Estimated by a model fitted to DFT

1. diamond (C), complex of a Co atom at an interstitial site and a Fe_i interstitial: ML-HSE06 complex binding energy, Co_i(+1) + Fe_i(0) → Co_i–Fe_i(+1) 1.1 eV
2. zinc-blende AlAs (F-43m), In-on-Al substitution as a nearest neighbour of a single K atom replacing Al: surrogate HSE06 neutral complex dissociation energy 0.11 eV